crystalline Au<sub>3</sub>Nb/ZrO<sub>2</sub> interface by ML-DFT (r2SCAN) (remark: a learned potential made the glass; this method failed a lab check) => effective work function 4.31 eV
crystalline OsWC<sub>2</sub>/ZrO<sub>2</sub> interface by ML-DFT (r2SCAN) (remark: a learned potential made the glass; this method failed a lab check) => effective work function 4.30 eV
V<sub>3</sub>Sn/Al<sub>2</sub>O<sub>3</sub> interface by ML-DFT (r2SCAN) (remark: a learned potential made the glass; this method failed a lab check) => effective work function 4.17 eV
crystalline Pt<sub>3</sub>Ta/Al<sub>2</sub>O<sub>3</sub> interface, interfacial oxygen 2 nm⁻² by ML-DFT (r2SCAN) (remark: a learned potential made the glass; this method failed a lab check) => effective work function 5.10 eV
Ta<sub>3</sub>W/Al<sub>2</sub>O<sub>3</sub> interface by ML-DFT (r2SCAN) (remark: a learned potential made the glass; this method failed a lab check) => effective work function 3.89 eV
crystalline W<sub>3</sub>TaN<sub>4</sub>/HfO<sub>2</sub> interface by ML-DFT (r2SCAN) (remark: a learned potential made the glass; this method failed a lab check) => effective work function 4.75 eV
AgRu on amorphous Al2O3 by ML-DFT (r2SCAN) (remark: a learned potential made the glass; this method failed a lab check) => effective work function 4.10 eV
Re3Mn on amorphous HfO2 with 7 O/nm² between them by ML-DFT (r2SCAN) (remark: a learned potential made the glass; this method failed a lab check) => effective work function 4.73 eV